Machine-learning estimates for known or invented materials

ML-r²SCAN gives ZrNi₅Ga₂ (space group I4/mmm, tetragonal) an interband contribution to ε2 at 2 eV of 29.3.